Properties predicted by machine learning for known or invented materials

| Formula | Symmetry | Theory | Remark | Result |
|---|---|---|---|---|
| Lu$_{2}$U$_{2}$Cr$_{2}$ReB$_{14}$ | Pbam | ML-DFT (PBEsol) | - | B$_{0}$ 246 GPa |
| TaNi$_{3}$Zn$_{2}$(117) | P4/mmm | ML-DFT (r2SCAN) | - | electron work function 4.55 eV |
| amorphous Si63P16K15B6 oxide | - | ML-r2SCAN+rVV10 | a learned potential made the glass | Young's modulus E 43.1 GPa |
| monolayer ZrS2 on Sn(100) | - | ML-r2SCAN+rVV10 with HSE06 band edges | this method failed a lab check | Schottky barrier height for electrons 0.32 eV |
| Ti$_{0.73}$Si$_{0.27}$O$_{2}$ glass | - | ML-DFT (r2SCAN) | a learned potential made the glass | static relative permittivity ε$_{r}$ 16.9 |
| Sc$_{2}$AsSe$_{3}$(0001) | P$\bar{3}$m1 | ML-DFT (r2SCAN) | - | electron work function 6.17 eV |
| C$_{30}$H$_{31}$O$_{8}$Si$_{31}$ glass (2.225 g/cc) | - | ML-r2SCAN+rVV10 | a learned potential made the glass | formation energy relative to the pure elements -0.32 eV atom⁻¹ |
| tetragonal AuI (001) on rhombohedral KPrS$_{2}$ (0001) | - | ML-r2SCAN+rVV10 | this method failed a lab check | work of separation (WoS) 0.24 J/m^2 |
| amorphous SiO$_{2}$/HfO$_{2}$ with a mixed-oxide dipole layer (50% In, 50% V) | - | ML-DFT (r2SCAN) | a learned potential made the glass; this method failed a lab check; the HfO2 is largely crystalline | threshold voltage shift -0.144 V |
| Ti$_{2}$TcO$_{6}$ | P$\bar{4}$2$_{1}$m | ML-hybrid DFT (HSE06) | - | estimated bandgap 2.30 eV |
| Hf$_{2}$V$_{3}$Cu(02$\bar{2}$1) | R$\bar{3}$m | an ML model of the study of adsorption in HSE06+D4 (starting from r2SCAN's structures) | - | adsorption energy E$_{ads}$ of H$_{2}$O calculated using HSE06 with the D4 dispersion correction -1.21 eV |
| Pt3Sn(111) on Al2SiO5(101) (andalusite structure) | - | ML-r2SCAN+rVV10 with HSE06 band edges | - | Schottky barrier height for electrons 3.42 eV |